These calculated values have been blurred a little, so none is exact.

[approximate HSE06] The segregation energy from bulk GaP for interstitial oxygen at the interface of GaP grown on (001)-oriented silicon (2D concentration of 1.69×10¹⁴ atoms per cm²) is -1.66 eV.
As for In incorporated on Al or Ga sites at the Al0.25Ga0.75N/GaN(0001) heterojunction interface (2D concentration of 2.85×10¹⁴ atoms per cm²), the segregation energy from bulk Al0.25Ga0.75N with approximate HSE06 comes out at about 0.07 eV.
In the approximate r2SCAN description of interstitial fluorine at the interface of GaP grown on (001)-oriented silicon (2D concentration of 0.84×10¹⁴ atoms per cm²), the segregation energy from bulk GaP is -0.26 eV.
The approximate r2SCAN data give the E_seg (from bulk Si) for interstitial chlorine at the interface of Si0.5Ge0.5 grown on (001)-oriented silicon (2D concentration of 1.69×10¹⁴ atoms per cm²) (remark: the alloy is an ordered stand-in) as about -0.15 eV.
Approximate r2SCAN | Si_Ge at the GaAs/Ge(001) heterointerface (2D concentration of 0.78×10¹⁴ atoms per cm²) | E_seg (from bulk Ge) | -0.1 eV
The approximate r2SCAN functional places the segregation energy from bulk GaAs for phosphorus substituted for arsenic at the interface of Al0.25Ga0.75As grown on GaAs(001) (2D concentration of 1.56×10¹⁴ atoms per cm²) at 0.0 eV.
The short answer is that the approximate r2SCAN E_seg (from bulk Si) for Sn in place of Ge or Si at the interface of Ge on Si(111) (0.65×10¹⁴ per cm²) is -0.03 eV.
The predicted E_seg (from bulk Si) for Sn substituting for Ge or Si at the Ge/Si(001) heterointerface (2D concentration of 1.69×10¹⁴ atoms per cm²), using approximate r2SCAN, is -0.06 eV.
Q: What is the approximate HSE06 E_seg (from bulk Ge) for Zn_Ge at the GaAs/Ge(110) heterointerface (2D concentration of 1.46×10¹⁴ atoms per cm²)? A: -0.25 eV.
The approximate r2SCAN segregation energy from bulk Al0.25Ga0.75N for Si incorporated on Al or Ga sites at the Al0.25Ga0.75N/GaN(0001) heterojunction interface (2D concentration of 2.85×10¹⁴ atoms per cm²) is -0.01 eV.
As for Zn incorporated on Al or Ga sites at the AlAs/GaAs(001) heterojunction interface (2D concentration of 1.56×10¹⁴ atoms per cm²), the segregation energy from bulk AlAs with approximate HSE06 comes out at about -0.28 eV.
For reference, the approximate r2SCAN E_seg (from bulk Si) for interstitial Br at the Si/Si0.75Ge0.25(001) interface (2D concentration of 0.83×10¹⁴ atoms per cm²) (remark: the alloy is an ordered stand-in) is about -0.1 eV.
Going by approximate r2SCAN, the E_seg (from bulk Si) for interstitial Na at the Si/Si0.75Ge0.25(001) interface (2D concentration of 0.83×10¹⁴ atoms per cm²) (remark: the alloy is an ordered stand-in) should be about -0.1 eV.
The approximate r2SCAN number for the segregation energy from bulk GaAs of H_i at the In0.25Ga0.75As/GaAs(001) heterointerface (2D concentration of 1.56×10¹⁴ atoms per cm²) is about -0.15 eV.
